{"formula": "NiIn6Sb2", "sg": "No. 189", "xc": "ML-r2SCAN", "perceptual lightness L*": 88.3}